Learned estimates of DFT results for known or invented materials (not first-principles results).

Within ML-r2SCAN with HSE06 band edges, Se vacancy in HgZnSe2 (Pnma) (in the growth that favours it most) (remark: further charges may be stable) is found to have a formation energy (E<sub>F</sub> = E<sub>g</sub>/2) of 1.02 eV. Within ML-DFT-r2SCAN, the V<sub>Y</sub><sup>0</sup> defect in Y<sub>2</sub>Zn<sub>6</sub>Ge<sub>3</sub> (P-62m) (Y-rich limit) is found to have an energy of formation of 2.95 eV. Cu<sub>3</sub>(PO<sub>4</sub>)<sub>2</sub> (copper phosphate) (P-1) was studied in ML-r2SCAN+U, where its ΔH<sub>f</sub> equals -1.75 eV/atom. Within ML-DFT-HSE06, the O<sub>i</sub> defect in Ba<sub>2</sub>IrO<sub>4</sub> (P2<sub>1</sub>/c) (remark: further charges may be stable) is found to have a donor level (0/+) above E<sub>v</sub> of 0.45 eV.